ML-r²SCAN+U gives Ba4MnSn3O12 (Im-3m) a m_e* of 2.09 m_e.